Neural-network predictions for materials that may not exist (not simulated directly).

Calculations on Y-Ga-Ni glass (22 at.% Ga and 21 at.% Ni, balance Y) with ML-r2SCAN (remark: a learned potential made the glass; the modulus is about 15% above a fully relaxed glass's) yield a Young's modulus E of 52 GPa. Calculations on amorphous zinc yttrium hafnium titanium oxide (Zn₀.₄₃Y₀.₂₆Hf₀.₂₃Ti₀.₀₈O₁.₄₄) with ML-r²SCAN+rVV10 (remark: a learned potential made the glass) yield a Young's modulus E of 113 GPa. With ML-r²SCAN+rVV10, we obtain for amorphous Sb-Se-Te-In (18 at.% Se, 17 at.% Te and 16 at.% In, balance Sb) (remark: a learned potential made the glass) a Young's modulus E of 29 GPa. Calculations on amorphous B34C66 at 1.474 g/cm³ with ML-r²SCAN+rVV10 (remark: a learned potential made the glass) yield a Young's modulus E of 115 GPa. Calculations on Fe-Y glass (12 at.% Y, balance Fe) with ML-r2SCAN (remark: a learned potential made the glass; the modulus is about 15% above a fully relaxed glass's) yield a Young's modulus E of 110 GPa. Calculations on amorphous ITZO (Sn:In:Zn = 35:35:30) with ML-r²SCAN+rVV10 (remark: a learned potential made the glass) yield a Young's modulus E of 112 GPa. Calculations on amorphous Sb-As-Ge (31 at.% As and 7 at.% Ge, balance Sb) with ML-r²SCAN+rVV10 (remark: a learned potential made the glass) yield a Young's modulus E of 32 GPa. With ML-r²SCAN+rVV10, we obtain for amorphous hafnium scandium oxide (Hf₀.₆Sc₀.₄O₁.₈) (remark: a learned potential made the glass) a Young's modulus E of 146 GPa. Calculations on amorphous Ti69Au31 oxide with ML-r²SCAN+rVV10 (remark: a learned potential made the glass) yield a Young's modulus E of 95 GPa. Calculations on amorphous Ge42Ga4Te54 with ML-r²SCAN+rVV10 (remark: a learned potential made the glass) yield a Young's modulus E of 28 GPa. With ML-r²SCAN+rVV10, we obtain for amorphous lanthanum scandium titanium barium oxide (La₀.₄₆Sc₀.₂₁Ti₀.₂₁Ba₀.₁₂O₁.₅₄₅) (remark: a learned potential made the glass) a Young's modulus E of 84 GPa. With ML-r2SCAN, we obtain for amorphous W-N-Zn (12 at.% N and 12 at.% Zn, balance W) (remark: a learned potential made the glass; the modulus is about 15% above a fully relaxed glass's) a Young's modulus E of 212 GPa.